Surrogate-model predictions for materials that may not exist (not simulated directly):

ZrTi2AgC [P4/mmm, tetragonal] by ML-r2SCAN → B_0 154 GPa
Dy14ReNi14Pb7 [Cm, monoclinic] by ML-r2SCAN → G 38 GPa
melt-quenched amorphous Si–Mg–Y–O (27.5 at.% Si, 5.7 at.% Mg, 2.5 at.% Y and 64.3 at.% O) by ML-r2SCAN (remark: a learned potential made the glass) → estimated bandgap energy with band tails included 4.6 eV
hexagonal MoS2(0001) covered by trigonal AgScSe2(0001) by ML-r²SCAN+rVV10 (remark: this method failed a lab check) → work of interfacial separation 0.6 J/m2
Ca3Cu2Al2 [Pbcm, orthorhombic] by ML-r2SCAN → bare plasma frequency ω_pl 2.3 eV
Ni(N) alloy at 900 K by ML-r2SCAN → grain boundary segregation free energy -0.8 eV
Hf2Nb3Si4 [P21/c, monoclinic] by ML-r2SCAN → bare plasma frequency ω_pl 3.2 eV
AgYS2 [Pna21, orthorhombic], sulfur interstitial (S(i)) by ML-DD-RSH-CAM (remark: further charges may be stable) → (+/0) charge transition level above the VBM 0.6 eV
SnTa4O12 [C2, monoclinic] by ML-r2SCAN → total (electronic + ionic) dielectric constant 44
Sc18Mn2Al4SnB2 [Pmmm, orthorhombic] by ML-r2SCAN → estimated bandgap energy 0.0 eV
melt-quenched amorphous Zn–Ga–In–O (43.3 at.% Zn, 3.9 at.% Ga, 1.5 at.% In and 51.3 at.% O) by ML-r²SCAN+rVV10 (remark: a learned potential made the glass) → mass density 5.5 g/cc
Y2MgPdO6 [R-3, rhombohedral] by ML-r²SCAN0 → total (electronic + ionic) dielectric constant 18
Ag4TeSeBr8 [P21, monoclinic] by ML-HSE06 → estimated bandgap energy 1.7 eV
yttrium pentaphosphide [P21/m, monoclinic], nitrogen on the phosphorus site (N(P)), growth conditions most conducive to defect formation by ML-r²SCAN with HSE06 band edges (remark: further charges may be stable) → formation energy (E_F = E_g/2) 1.6 eV
RbGa3F8 [P-1, triclinic], barium on the rubidium site (Ba(Rb)), growth conditions most conducive to defect formation by ML-r²SCAN+rVV10 with HSE06 band edges (remark: further charges may be stable) → formation energy (E_F = E_g/2) 0.2 eV
ZnNi7Ge16 [I4/mcm, tetragonal], migration of the nickel vacancy, path: the easiest by ML-r²SCAN on a learned potential's paths → migration barrier 1.4 eV
tin [Fd-3m, cubic], Te in dilute solid solution by ML-r2SCAN → heat of solution ΔH_sol from the pure element 0.0 eV
ordered Zr0.5Ti0.5O2 [I41/amd, tetragonal], vacant oxygen site (Va(O)) by ML-HSE06 (remark: further charges may be stable) → (0/-) charge transition level above the VBM 4.6 eV
Cs2NaVCl6 [Fm-3m, cubic] by ML-r²SCAN+U+rVV10 (remark: without LO-TO splitting) → maximum zone-center phonon frequency (no LO-TO splitting) 315 cm-1
BaLa7Nd7UAl14O45 (0001) surface [R32, rhombohedral] by ML-r2SCAN (remark: 4f levels left out) → ionisation energy 3.2 eV
Ag2CdSiTe4 [I-4, tetragonal], pair of Cd_Si and Si_Cd antisite defects, charge: 0 by ML-r²SCAN+rVV10 → formation energy of a close antisite pair 1.2 eV
Ag4(UO4)Te [P213, cubic] by ML-r2SCAN → average linear thermal expansion coefficient at room temperature 14 10⁻⁶/K
P63/mmc Zr(10-11) on P-4m2 Si3Ge(112) [diamond structure (110)] by ML-r²SCAN+rVV10 with HSE06 band edges (remark: this method failed a lab check) → E_c − E_F at the interface 0.3 eV
amorphous SiO2/HfO2 with an oxide layer of 50% C and 50% Ca by ML-r2SCAN (remark: a learned potential made the glass; this method failed a lab check; the HfO2 is largely crystalline) → threshold voltage shift -0.77 V